Estimated by a model fitted to DFT

[surrogate HSE] zinc-blende CdTe (space group F-43m), Si on Cd's site next to Sr on Cd's site: binding energy (Si_{Cd}[+2] + Sr_{Cd}[0] -> (Si_{Cd}–Sr_{Cd})[+2], energy released on pairing) = 0.19 eV
[ML-estimated r²SCAN] TiC (space group Fm-3m), O migration by the vacancy mechanism, rock-salt, on Ti's site, paired with a vacancy of Ti: migration barrier = 5.73 eV
[ML-r²SCAN] θ-Al2O3 (space group C2/m), diffusion of interstitial Sb, +3 charge state: migration barrier = 1.49 eV
[ML-predicted HSE] baddeleyite-type HfO2, C on the Hf site complexed with Sn on the Hf site (C_{Hf}–Sn_{Hf}) (remark: shallow levels aren't counted): (0/-2) charge transition level above the VBM = 4.05 eV
[estimated HSE] MgO, Ga on the O site complexed with Nb on the Mg site (Ga_{O}–Nb_{Mg}): binding energy (Ga_{O}[+1] + Nb_{Mg}[+2] -> (Ga_{O}–Nb_{Mg})[+3], energy released on pairing) = 0.66 eV
[ML-estimated HSE] AlN, Mn on the Al site complexed with a vacancy on the Al sublattice (Mn_{Al}–V_{Al}): binding energy (Mn_{Al}[-1] + V_{Al}[-3] -> (Mn_{Al}–V_{Al})[-4], energy released on pairing) = -1.37 eV
[ML-predicted HSE] bixbyite In2O3 (space group Ia-3), As on In's site next to B on In's site (remark: shallow levels aren't counted): (+2/0) charge transition level above the VBM = 2.31 eV
[ML-estimated r²SCAN] diamond-cubic C (space group Fd-3m), diffusion of interstitial Au, neutral: migration barrier = 1.22 eV
[estimated HSE] wurtzite BeO (space group P63mc), Zr on Be's site next to interstitial Ni: binding energy (Zr_{Be}[-2] + Ni_{i}[-2] -> (Zr_{Be}–Ni_{i})[-4], energy released on pairing) = 1.14 eV
[surrogate HSE] rhombohedral LaAlO3 (space group R-3c), C on La's site next to a vacancy of Al: binding energy (C_{La}[+1] + V_{Al}[0] -> (C_{La}–V_{Al})[+1], energy released on pairing) = 1.29 eV
[estimated HSE] GaN, B on the Ga site complexed with La on the Ga site (B_{Ga}–La_{Ga}) (remark: shallow levels aren't counted): (+1/0) charge transition level above the VBM = 0.52 eV
[surrogate r²SCAN] fluorite-type CaF2 (space group Fm-3m), migration of the S_{F}–V_{F} pair, neutral: migration barrier = 1.76 eV
[estimated HSE] InP, La on the In site complexed with a Co interstitial defect (La_{In}–Co_{i}) (remark: shallow levels aren't counted): (+2/+1) charge transition level above the VBM = 0.27 eV
[ML-predicted HSE] hexagonal La2O3 (space group P-3m1), interstitial Cl next to interstitial Li (remark: shallow levels aren't counted): (+3/+2) charge transition level above the VBM = 0.18 eV
[surrogate HSE] monoclinic ZrO2 (space group P21/c), B on the Zr site complexed with Ca on the Zr site (B_{Zr}–Ca_{Zr}): binding energy (B_{Zr}[+1] + Ca_{Zr}[0] -> (B_{Zr}–Ca_{Zr})[+1], energy released on pairing) = 1.55 eV
[estimated HSE] 4H-SiC (space group P63mc), Ga on C's site next to S on C's site: binding energy (Ga_{C}[-1] + S_{C}[0] -> (Ga_{C}–S_{C})[-1], energy released on pairing) = 0.25 eV
[surrogate r²SCAN] GaAs, diffusion of interstitial Ta, +3 charge state: migration barrier = 1.71 eV
[estimated r²SCAN] AlAs (space group F-43m), He migration by the interstitial mechanism, zinc-blende, charge 0: migration barrier = 0.82 eV
[surrogate HSE] β-Ga2O3 (space group C2/m), Mo on Ga's site next to S on O's site (remark: shallow levels aren't counted): (+1/0) charge transition level above the VBM = 3.06 eV
[estimated HSE] rutile SnO2 (space group P42/mnm), vacancy on the Sn sublattice complexed with a Ni interstitial defect (V_{Sn}–Ni_{i}) (remark: shallow levels aren't counted): (0/-1) charge transition level below the CBM = 1.21 eV
[ML-HSE] cubic Y2O3 (space group Ia-3), C on the O site complexed with Se on the O site (C_{O}–Se_{O}): binding energy (C_{O}[0] + Se_{O}[0] -> (C_{O}–Se_{O})[0], energy released on pairing) = 1.25 eV
[ML-predicted HSE] rutile TiO2 (space group P42/mnm), Cr interstitial defect complexed with a F interstitial defect (Cr_{i}–F_{i}): binding energy (neutral defects, energy released on pairing) = 2.68 eV
[surrogate HSE] beta-Si3N4, N-on-Si antisite complexed with Ta on the Si site (N_{Si}–Ta_{Si}) (remark: shallow levels aren't counted): (-1/-2) charge transition level above the VBM = 3.67 eV
[estimated r²SCAN] TaC (space group Fm-3m), Li migration by the vacancy mechanism, rock-salt, on Ta's site, paired with a vacancy of Ta: migration barrier = 4.39 eV
[estimated HSE] zincblende ZnS (space group F-43m), vacancy on the Zn sublattice complexed with a vanadium interstitial defect (remark: shallow levels aren't counted): (+2/+1) charge transition level above the VBM = 0.01 eV
[surrogate r²SCAN] zincblende BAs (space group F-43m), migration of the Be_{B}–V_{B} pair, -2 charge state: migration barrier = 3.27 eV
[ML-HSE] Ge, substitutional In complexed with substitutional Te (In_{Ge}–Te_{Ge}): binding energy (n-type limit, EF = Ec, energy released on pairing) = 0.89 eV
[surrogate HSE] h-BN (space group P63/mmc), interstitial Mn next to interstitial Na: binding energy (Mn_{i}[+1] + Na_{i}[+1] -> (Mn_{i}–Na_{i})[+2], energy released on pairing) = -0.73 eV
[ML-estimated HSE] ordered ferroelectric Hf0.5Zr0.5O2 (space group Pc), diffusion of interstitial Cu, +2 charge state: migration barrier = 1.75 eV
[ML-HSE] α-quartz GeO2, P on the Ge site complexed with a Mn interstitial defect (P_{Ge}–Mn_{i}): binding energy (P_{Ge}[+1] + Mn_{i}[-1] -> (P_{Ge}–Mn_{i})[0], energy released on pairing) = 1.54 eV
[ML-estimated HSE] InGaZnO4 (space group P2/m), Be on In's site next to Si on Ga's site, an ordered alloy (remark: shallow levels aren't counted): (+2/+1) charge transition level above the VBM = 0.16 eV
[surrogate HSE] Si, substitutional P complexed with a Cr interstitial defect (P_{Si}–Cr_{i}): binding energy (p-type limit, EF = Ev, energy released on pairing) = -0.44 eV